Surrogate-model predictions for known or invented materials (not first-principles results).

ML-r2SCAN predicts that amorphous AlYSrOxNy (Al:Y:Sr = 58:33:9, O:N = 71:29) (remark: a learned potential made the glass) has a static dielectric constant ε_0 of 13.2.
ML-r2SCAN predicts that amorphous Co87Si13 oxide (remark: a learned potential made the glass) has a static dielectric constant ε_0 of 11.9.
ML-r2SCAN predicts that amorphous As₃₃Ni₆₇ (remark: a learned potential made the glass) has a static dielectric constant ε_0 of 16.2.
ML-r2SCAN predicts that amorphous Sn₀.₈₂Ta₀.₁₈O₂.₀₉ (remark: a learned potential made the glass) has a static dielectric constant ε_0 of 15.4.